monoclinic ScNbO4(010) with a tetragonal Hf5Te4(100) overlayer | ML-r²SCAN+rVV10 (remark: this method failed a lab check) | work of interfacial separation: 0.7 J m⁻²
NiHfTeO6 (P312, No. 149) | ML-r²SCAN+U | predicted bandgap energy: 3.0 eV